ML-r²SCAN+rVV10 predicts that Sn₄ZnLa₅ in I4/m has a density of states at the Fermi level of 0.568 per eV per atom.

ML-DFT (r2SCAN) gives Ga₂Co₂GdC in I4/mmm a density of states at the Fermi level of 0.463 per eV per atom.

ML-DFT (r2SCAN) predicts that Ti₈Te₆Rh₉Se₄ in I-43m has a density of states at the Fermi level of 0.457 per eV per atom.

ML-DFT (r2SCAN) predicts that LaTi₄P₄Pt₂ in Immm has a density of states at the Fermi level of 0.517 per eV per atom.

ML-DFT (r2SCAN) gives Al₃Zr₂Pd₃ in Immm a density of states at the Fermi level of 0.480 per eV per atom.

ML-DFT (r2SCAN) gives Ga₃AgZr₃ in C2/m a density of states at the Fermi level of 0.502 per eV per atom.

ML-DFT (r2SCAN) gives Au₂Rh₂La₃Ge₄ in Immm a density of states at the Fermi level of 0.577 per eV per atom.

ML-DFT (r2SCAN) predicts that La2Pt5Ge in Cm has a density of states at the Fermi level of 0.358 per eV per atom.

ML-DFT (r2SCAN) gives IrZr₁₀Ge₅ in I422 a density of states at the Fermi level of 0.77 per eV per atom.

ML-DFT (r2SCAN) gives Ir₃Ga₂In₆La₆Ca₃ in Cm a density of states at the Fermi level of 0.614 per eV per atom.

ML-DFT (r2SCAN) predicts that Sn3Pt4 in C2/m has a density of states at the Fermi level of 0.372 per eV per atom.

ML-DFT (r2SCAN) gives Zn₅IrMn₆ in Cmmm a density of states at the Fermi level of 0.422 per eV per atom.

ML-DFT (r2SCAN) predicts that ordered Sn₁.₅Si₀.₅Ga in P-3m1 has a density of states at the Fermi level of 0.258 per eV per atom.

ML-DFT (r2SCAN) predicts that Ti₄InGe₂P₄Pd₃ in P2₁/m has a density of states at the Fermi level of 0.365 per eV per atom.

ML-DFT (r2SCAN) predicts that Pt₂BaGe in Cmcm has a density of states at the Fermi level of 0.363 per eV per atom.

ML-DFT (r2SCAN) predicts that NiRh₂Mg₄ in R-3m has a density of states at the Fermi level of 0.396 per eV per atom.

ML-r²SCAN+rVV10 predicts that Pd₂Ag₇Br₁₈ in C2/m has a density of states at the Fermi level of 0.408 per eV per atom.

ML-DFT (r2SCAN) gives Zr₆As₂OC in P4/mmm a density of states at the Fermi level of 0.633 per eV per atom.

ML-DFT (r2SCAN) gives Nb2Cr3Mo4 in P-3m1 a density of states at the Fermi level of 0.470 per eV per atom.

ML-DFT (r2SCAN) predicts that LaSc2In9Cu in P63/mmc has a density of states at the Fermi level of 0.435 per eV per atom.

ML-DFT (r2SCAN) predicts that Sc3Ti2TaN6 in C2/m has a density of states at the Fermi level of 0.340 per eV per atom.

ML-DFT (r2SCAN) gives Pt₈NiMo₂ in C2/m a density of states at the Fermi level of 0.89 per eV per atom.

ML-DFT (r2SCAN) gives Fe₂AgLa₂ in P4/mbm a density of states at the Fermi level of 0.82 per eV per atom.

ML-DFT (r2SCAN) gives WFeAs2 in P-1 a density of states at the Fermi level of 0.427 per eV per atom.

ML-DFT (r2SCAN) gives Pb₆Cu₃Mg₉Na₁₀C₁₆S₂₈ in Imm2 a density of states at the Fermi level of 0.098 per eV per atom.

ML-DFT (r2SCAN) predicts that La3Cu9In2 in Immm has a density of states at the Fermi level of 0.531 per eV per atom.

ML-DFT (r2SCAN) gives Zn₂Y₅Sb in I4/mcm a density of states at the Fermi level of 0.645 per eV per atom.

ML-DFT (r2SCAN) predicts that PtYSr₂O₆ in P2₁/c has a density of states at the Fermi level of 0.455 per eV per atom.

ML-DFT (r2SCAN) gives Cu₆InMg₂HoCa₂ in Fm-3m a density of states at the Fermi level of 0.473 per eV per atom.

ML-DFT (r2SCAN) predicts that Ga₃AlCa₃ in C2/m has a density of states at the Fermi level of 0.506 per eV per atom.

ML-DFT (r2SCAN) predicts that InZn₃Al₄Mg in Pmm2 has a density of states at the Fermi level of 0.316 per eV per atom.

ML-DFT (r2SCAN) gives GaRh₄Fe₇ in P-1 a density of states at the Fermi level of 0.519 per eV per atom.